Machine-learning estimates, not calculations

cubic TiRu(110) deposited on tetragonal tetrapalladium sulfide (001) | ML-estimated r²SCAN+rVV10 | work of separation 4.47 J/m²
tetragonal manganese dioxide (100) deposited on monoclinic lanthanum oxyorthosilicate (010) | ML-estimated r²SCAN+rVV10 | work of separation 1.15 J/m²
tetragonal Mo$_5$Ge$_3$(100) deposited on L12 trinickel silicide (100) | ML-estimated r²SCAN+rVV10 | work of separation 3.8 J/m²
B1 holmium monosulfide (100) deposited on tetragonal copper dialuminide (211) | ML-estimated r²SCAN+rVV10 | work of separation 1.47 J/m²
tetragonal ditantalum silicide (101) deposited on cubic scandium monoselenide (100) | ML-estimated r²SCAN+rVV10 | work of separation 2.1 J/m²
iron(110)/Al-terminated titanium aluminum carbide 312 (0001) (312 MAX type) | ML-estimated r²SCAN+rVV10 (remark: this method has passed no lab check, and failed one on pairs that react) | work of separation 3.8 J/m²
face-centered cubic gold(111) deposited on delafossite PtCoO$_2$(11-20) | ML-estimated r²SCAN+rVV10 | work of separation 1.8 J/m²
hexagonal LaZn$_5$(0001) deposited on CsCl-type ErMg(110) | ML-estimated r²SCAN+rVV10 | work of separation 2.68 J/m²
C49 zirconium disilicide (010) deposited on hexagonal lanthanum fluoride selenide (10-10) | ML-estimated r²SCAN+rVV10 (remark: this method failed a lab check: work of separation) | work of separation 0.97 J/m²
tetragonal dicobalt boride (101) deposited on wurtzite-stannite Cu$_2$MgSiS$_4$(010) | ML-estimated r²SCAN+rVV10 (remark: this method failed a lab check: work of separation) | work of separation 1.32 J/m²
P6/mmm ThNi2(10-10) on R-3m NaInS2(10-11) | ML-estimated r²SCAN+rVV10 (remark: this method failed a lab check: work of separation) | work of separation 1.87 J/m²
rhombohedral arsenic(0001) deposited on cubic lanthanum hexaboride (111) | ML-estimated r²SCAN+rVV10 | work of separation 0.62 J/m²